formula & space group & case & functional & remark & result \\
\hline
tetragonal NbZr$_{2}$CN$_{2}$ & P4/nmm & - & ML-DFT-r2SCAN & - & G 176 GPa \\
BeSe & Fm-3m & Be migration by the vacancy mechanism, charge: 2, path: the easiest & ML-r2SCAN+rVV10 on a learned potential's paths & - & migration barrier 0.9 eV \\
BaCu2ZnTe4 & P3121 & - & ML-r2SCAN+rVV10 & without LO-TO splitting & highest optical phonon frequency at Γ 202 cm⁻¹ \\
rhombohedral ZnCu$_{2}$O$_{4}$ & R3m & - & ML-DFT-HSE06 & - & predicted electronic band gap 1.0 eV \\